Output of a DFT surrogate for known or invented materials.

Eu4H4Br7Cl [C2] by ML-r2SCAN+rVV10 => me* 5.5 m₀
monoclinic V3O7F [Cm] by ML-r²SCAN => me* 1.70 m₀
tetragonal Pb2HfVO6 [I4mm] by ML-r2SCAN+U => me* 4.4 m₀
monoclinic K2Cr2SnTe6 [C2/m] by ML-r2SCAN+U => me* 1.09 m₀
Zn2Be7S8 [P-4m2] by ML-r²SCAN => me* 0.51 m₀
tetragonal CdHgBi4Se8 [I4_1/a] by ML-r2SCAN+rVV10 => me* 0.210 m₀
triclinic C14H18O10Se2 [P-1] by ML-r2SCAN+rVV10 => me* 4.0 m₀
holmium gallium garnet (Ho3Ga5O12) by ML-r²SCAN => me* 0.34 m₀
triclinic Sn26H20N4O18Tb2 [P-1] by ML-r2SCAN+rVV10 => me* 1.12 m₀
Lu2Hf2O7 [C2/m] by ML-r2SCAN, without spin-orbit coupling, over all directions => me* 0.47 m₀
triclinic C2H3N3O4SSn [P-1] by ML-r2SCAN+rVV10 => me* 5.0 m₀
monoclinic B3NO6 [C2] by ML-r²SCAN => me* 7.3 m₀